Surrogate-model predictions

hexagonal Si3N4(10-10) with a MgAl2O4(111) overlayer by ML-estimated r2SCAN+rVV10 -> W_sep 2.75 J/m^2
MnPS3(001) with a RuAl(110) overlayer by ML-estimated r2SCAN+rVV10 (remark: this method failed a lab check: work of separation) -> W_sep 1.33 J/m^2
La(001) on a NaTaO3(001) (orthorhombic perovskite type) substrate by ML-estimated r2SCAN+rVV10 (remark: this method failed a lab check: a work of adhesion's change between two substrates) -> W_sep 1.4 J/m^2
P63mc MoN(11-20) on P63/mmc Pt2B(0001) by ML-estimated r2SCAN+rVV10 -> W_sep 3.27 J/m^2
Mn2Au(001) with a Hf2Ge(211) overlayer by ML-estimated r2SCAN+rVV10 -> W_sep 3.18 J/m^2
HfTe3(001) with an Ir2P(100) overlayer by ML-estimated r2SCAN+rVV10 -> W_sep 2.11 J/m^2
IrSi(010) with a V(111) overlayer by ML-estimated r2SCAN+rVV10 -> W_sep 4.74 J/m^2
P63/mmc MnAs(10-11) on Cmcm Zr3AlN(001) by ML-estimated r2SCAN+rVV10 -> W_sep 2.82 J/m^2
Os(10-10) with a Ru(10-11) overlayer by ML-estimated r2SCAN+rVV10 -> W_sep 6.28 J/m^2
I4/mcm Hf2Ge(211) on Fm-3m Pt(100) by ML-estimated r2SCAN+rVV10 -> W_sep 5.67 J/m^2
Y5Si3(0001) with a TiTc(111) overlayer by ML-estimated r2SCAN+rVV10 -> W_sep 3.62 J/m^2
P-3m1 Ag2F(10-10) on P63/mmc Hf2S(0001) by ML-estimated r2SCAN+rVV10 -> W_sep 4.16 J/m^2
Na2O(110) with a GeSe(001) overlayer by ML-estimated r2SCAN+rVV10 -> W_sep 1.01 J/m^2
WB(001) with an YSb(100) overlayer by ML-estimated r2SCAN+rVV10 -> W_sep 2.08 J/m^2
P4/mmm CoPt(101) on Pmmn Ag3Sn(001) by ML-estimated r2SCAN+rVV10 -> W_sep 2.56 J/m^2
Pd(100) with a TiB2(10-12) overlayer by ML-estimated r2SCAN+rVV10 -> W_sep 4.73 J/m^2